## IrSrLiH6 (F-43m)
ML-r2SCAN results
electron effective mass m*: 0.62 m0

## VCrRe2O6 (R3)
ML-r2SCAN+U results
electron effective mass m*: 5.5 m0